ML estimates for known or invented materials:

hexagonal LiBaSrBiSe (space group P63mc), V(Se) center by ML-DFT-HSE06 (remark: further charges may be stable) => transition level above valence band (0/-1) 1.56 eV
tetragonal Ca11Ti2Cu3N11 (111) (space group P4/mmm) by ML-DFT-r2SCAN => ionization energy 2.63 eV
tetragonal TiPd2Ge (130) (space group P42/n) by ML-DFT-PBEsol => work function 4.51 eV
orthorhombic Sb2Si2O7 (space group Fdd2) by ML-DFT-r2SCAN => hole mass 3.14 m_e
In0.125Ga0.875As/GaP0.9375Sb0.0625 on GaAs(001) by ML-HSE06 with spin–orbit coupling (remark: this method failed a lab check) => electron barrier from the first layer into the second 0.22 eV
monoclinic Hf8SbAs7S32 (space group C2/m) by ML-DFT (LDA) => bulk modulus 29.8 GPa
NbV2C (space group Cmcm) by ML-DFT-r2SCAN => shear modulus 144 GPa
tetragonal La5Y5In4Ag4Ir4 (space group P-4m2) by ML-DFT-r2SCAN => formation energy -0.61 eV per atom